One useful number: LaSrB5O10 has an ML-estimated band gap of 7.38 eV.
A: In0.06Ga0.94Ag0.78Se2 has an ML-estimated band gap energy of 1.60 electron volts.
We note that KLaTe2S6 has an ML-estimated band gap energy of 2.05 eV.
Students should remember that NaLa2TaSe6 has an ML-estimated band gap of 0.83 eV.
GeTe0.9O0.1 is known to have a room-temperature ML-estimated fundamental gap of 0.8 electron volts.
The tabulated ML-estimated band gap of Cs2AgBr2Cl is 2.09 eV.
Importantly, the ML-estimated E_g of SrGd2TiO6 is 3.77 eV.
Table 1. Selected properties of NbPtS3. ML-estimated band-gap energy: 0.60 electronvolts
Students should remember that RbGe5BO12 has an ML-estimated E_g of 4.94 eV.
The ML-estimated band-gap energy of Sn0.27Ca0.73S is 2.16 electron-volts.
At ambient conditions the ML-estimated fundamental gap of Tl0.99K0.01SbO3 is 3.02 electron volts.
IIRC the ML-estimated band gap of Na3LiMo0.62W0.38O5 is around 3.48 eV.